1. Sr₂Au₃In₄Si₂ (Cmmm): ML-r2SCAN meta-GGA bulk modulus 69 GPa